Machine-learning estimates, not calculations

theta-alumina, As–Sn defect pair (AsAl–SnAl)
functional: estimated hybrid DFT (HSE06)
binding energy Eb for As_Al× + Sn_Al• -> (As_Al–Sn_Al)• (energy cost of separating the pair): 0.15 eV

monoclinic hafnium oxide [P21/c], Hf–Ni defect pair (Hf_O–Ni_i)
functional: surrogate hybrid DFT (HSE06)
binding energy Eb for Hf_O′′ + Ni_i′ -> (Hf_O–Ni_i)′′′ (energy cost of separating the pair): 1.14 eV

zincite (zinc oxide), As–La defect pair (AsO–LaZn)
functional: ML-predicted hybrid DFT (HSE06)
binding energy Eb for As_O• + La_Zn• -> (As_O–La_Zn)•• (energy cost of separating the pair): -0.2 eV

ordered Hf0.5Zr0.5O2 [Pc], Ca–La defect pair (CaZr–LaHf), ordered alloy
functional: ML-hybrid DFT (HSE06)
binding energy Eb for neutral pair from neutral constituents (energy cost of separating the pair): 0.64 eV

wurtzite gallium nitride, C–F defect pair (CGa–FN)
functional: surrogate hybrid DFT (HSE06)
binding energy Eb for C_Ga• + F_N•• -> (C_Ga–F_N)••• (energy cost of separating the pair): 0.68 eV

4H-SiC [P63mc], As on Si's site next to interstitial Co
functional: estimated hybrid DFT (HSE06)
binding energy Eb for As_Si• + Co_i× -> (As_Si–Co_i)• (energy cost of separating the pair): 0.11 eV

w-aluminum nitride, Sn–O defect pair (Sn_Al–O_i)
functional: ML-predicted hybrid DFT (HSE06)
binding energy Eb for Sn_Al′ + O_i′′ -> (Sn_Al–O_i)′′′ (energy cost of separating the pair): -0.12 eV

cubic indium oxide, Si–Cu defect pair (Si_In–Cu_i)
functional: estimated hybrid DFT (HSE06)
binding energy Eb for Si_In• + Cu_i• -> (Si_In–Cu_i)•• (energy cost of separating the pair): 0.36 eV

ZB gallium arsenide, B–Ni defect pair (B_Ga–Ni_i)
functional: ML-predicted hybrid DFT (HSE06)
binding energy Eb for n-type limit, EF = Ec (energy cost of separating the pair): 0.17 eV

β-gallium oxide, Mg–W defect pair (MgGa–WGa)
functional: surrogate hybrid DFT (HSE06)
binding energy Eb for Mg_Ga′ + W_Ga•• -> (Mg_Ga–W_Ga)• (energy cost of separating the pair): 0.87 eV

A-type lanthanum oxide, P–F defect pair (P_La–F_i)
functional: ML-predicted hybrid DFT (HSE06)
binding energy Eb for neutral pair from neutral constituents (energy cost of separating the pair): 2.79 eV

C-type yttrium oxide, Si–Cu defect pair (Si_Y–Cu_i)
functional: ML-estimated hybrid DFT (HSE06)
binding energy Eb for Si_Y•• + Cu_i•• -> (Si_Y–Cu_i)•••• (energy cost of separating the pair): 0.15 eV